Calculated results with some random noise added

HfO2 (Pca21), H_i interstitial next to an oxygen interstitial by approximate HSE06 (remark: the host may rearrange around O_i(+2)) → complex binding energy with E_F at the host's own trapped hole's level -0.65 eV